Q: What does ML-r²SCAN+rVV10 with HSE06 band edges give for the interface between Ru (0001) and scheelite-structured CaWO4 (001)?
A: The n-type Schottky barrier height is 1.46 eV.

Q: What does ML-RPBE give for the (31-2) face of Zn-Mn-Al compound Zn6MnAl (C2/m)?
A: The DFT-RPBE OH adsorption energy is -0.29 eV.

Task: estimate the ML-r²SCAN+rVV10 result for CH2ClBr (Pna21).
Answer: valence-band hole effective mass 5.6 m₀

Task: estimate the ML-r²SCAN+rVV10 result for Ni4H16Fe3N4Se4 (Cm).
Answer: shear modulus 13.8 GPa

Q: What does ML-r2SCAN give for the (110) face of Cu-Ni compound CuNi3 (Pm-3m)?
A: The work function φ is 4.57 eV.

Q: What does ML-r2SCAN give for a dilute Mo solute in alpha-Al?
A: The dissolution energy from the elemental solute is -0.88 eV.

Task: estimate the ML-r2SCAN result for the (100) face of Mg-Cu-Au compound MgCuAu14 (P4/mmm).
Answer: surface formation energy 1.03 J/m2

Task: estimate the ML-r²SCAN+U and HSE06 result for CaCoCrMoO6 (P-1).
Answer: optical dielectric constant 5.50

Q: What does ML-r2SCAN give for the a-Al2O3/largely disordered Rh interface, with 7 O/nm² at the interface (remark: a learned potential made the glass)?
A: The work of separation with slabs frozen at the interface geometry is 1.46 J/m2.

Q: What does ML-r²SCAN+rVV10, quasi-harmonic to first order give for Ca3Ni3Zn (P63/mmc)?
A: The αV/3 at room temperature (r2SCAN) is 15.0 ppm/K.

Q: What does ML-r2SCAN give for Vac_Te[0] in BeTe (beryllium telluride) (P6_3/mmc) (tellurium chemical potential at its upper limit)?
A: The E_form is 2.14 eV.

Q: What does ML-r²SCAN with HSE06 band edges give for Cl_O in CaLaGaO4 (calcium lanthanum gallium oxide) (Cmcm) (under the most favorable growth conditions for the defect) (remark: further charges may be stable)?
A: The defect formation energy at mid-gap is 1.41 eV.